Predictions of a model fitted to DFT for real and hypothetical materials (not calculations).

Crystal & Space group & Method & Remark & Result \\
\hline
TiCa$_{6}$Si$_{2}$O$_{12}$ & Pnma, #62 & ML-r2SCAN & - & ion-clamped dielectric constant 3.18 \\
amorphous 59.2ZrO$_{2}$·27.5Y$_{2}$O$_{3}$·13.4Ta$_{2}$O$_{5}$ & - & ML-r2SCAN+rVV10 & a learned potential made the glass & formation energy per atom (E$_{form}$) -3.64 eV atom⁻¹ \\
Ni$_{4}$B$_{3}$–InGaAs$_{2}$ (001) interface & - & ML-r2SCAN & - & γ$_{int}$ 1.30 J/m² \\
AgNa & Fm-3m, #225 & ML-r2SCAN & - & formation energy 0.12 eV atom⁻¹ \\